Estimates for ideal, clean interfaces

body-centered cubic K(111)/orthorhombic Ag3AsS4(010) interface by ML-predicted r2SCAN+rVV10 (remark: this method failed a lab check: work of separation) => W_sep 1.5 J m⁻²
Pnma K2SO4(001) on P21/m ZrSe3(001) by ML-predicted r2SCAN+rVV10 => W_sep 0.23 J m⁻²
cubic CoSi2(110)/trigonal Te(10-10) interface by ML-predicted r2SCAN+rVV10 (remark: this method failed a lab check: work of separation) => W_sep 1.13 J m⁻²
tetragonal CuAu(001)/cubic CsCl(110) interface by ML-predicted r2SCAN+rVV10 (remark: this method failed a lab check: work of separation) => W_sep 0.59 J m⁻²
face-centered cubic Pt(100)/L12 NbRh3(110) interface by ML-predicted r2SCAN+rVV10 => W_sep 5.62 J m⁻²
rhombohedral PtTe(0001)/B2 NdCd(111) interface by ML-predicted r2SCAN+rVV10 => W_sep 1.92 J m⁻²
CsCl-type HoRh(110)/orthorhombic Rh2S3(001) interface by ML-predicted r2SCAN+rVV10 (remark: this method failed a lab check: work of separation) => W_sep 2.99 J m⁻²
cubic BaSe(100)/cubic CsPbF3(110) interface by ML-predicted r2SCAN+rVV10 => W_sep 0.41 J m⁻²
P6/mmm AlB2(0001) on Fm-3m Co(111) by ML-predicted r2SCAN+rVV10 => W_sep 4.38 J m⁻²
face-centered cubic Pt(100)/cubic BaMoO3(110) interface by ML-predicted r2SCAN+rVV10 => W_sep 2.09 J m⁻²
face-centered cubic Al(110)/D03 Fe3Si(100) interface by ML-predicted r2SCAN+rVV10 => W_sep 3.67 J m⁻²
hexagonal CaAgP(10-10)/hexagonal GaS(0001) interface by ML-predicted r2SCAN+rVV10 => W_sep 0.47 J m⁻²